Estimated by a model fitted to DFT

Interstitial C next to interstitial Ni in diamond cubic Si (Fd-3m) was studied in estimated hybrid DFT (HSE06) (remark: shallow levels aren't counted), where its transition level above valence band (0/-1) equals 0.98 eV. Within ML-estimated hybrid DFT (HSE06), a complex of a Cr interstitial defect and an Ag atom occupying a Si lattice site in 4H-SiC (remark: shallow levels aren't counted) is found to have a transition level above valence band (+1/0) of 0.63 eV. A complex of an O monovacancy and a P atom occupying an O lattice site in α-Al₂O₃ (R3̄c) was studied in estimated hybrid DFT (HSE06) (remark: shallow levels aren't counted), where its transition level above valence band (-1/-2) equals 7.96 eV. Re on Hf's site next to interstitial Na in monoclinic HfO2 (P21/c) was studied in ML-estimated hybrid DFT (HSE06) (remark: shallow levels aren't counted), where its transition level above valence band (+3/+2) equals 2.38 eV. A complex of a N monovacancy and an In atom occupying a B lattice site in cubic BN was studied in estimated hybrid DFT (HSE06) (remark: shallow levels aren't counted), where its transition level above valence band (+1/0) equals 3.72 eV. A complex of a Sb atom occupying a Si lattice site and an Ag atom occupying a Si lattice site in quartz (SiO₂) (P3₂21) was studied in ML-estimated hybrid DFT (HSE06) (remark: shallow levels aren't counted), where its transition level above valence band (-1/-2) equals 3.47 eV. A complex of a W atom occupying a Ga lattice site and a Hf atom occupying a Ga lattice site in wurtzite GaN (P6₃mc) was studied in ML-estimated hybrid DFT (HSE06) (remark: shallow levels aren't counted), where its transition level above valence band (+4/+3) equals 0.71 eV. A complex of a Ni interstitial defect and a K interstitial defect in beta-Ga₂O₃ (C2/m) was studied in ML-hybrid DFT (HSE06) (remark: shallow levels aren't counted), where its transition level above valence band (+2/+1) equals 2.9 eV.